Estimates for ideal, clean interfaces

At the ML-estimated r2SCAN+rVV10 level, a cubic LuNiSb(100)/tetragonal MgH$_2$(100) junction shows an ideal work of separation of 1.34 J m-2.
At the ML-estimated r2SCAN+rVV10 level, Os(0001)/orthorhombic perovskite-structured LaScO$_3$(100) (remark: this method failed a lab check: a work of adhesion's change between two substrates) shows an ideal work of separation of 1.65 J m-2.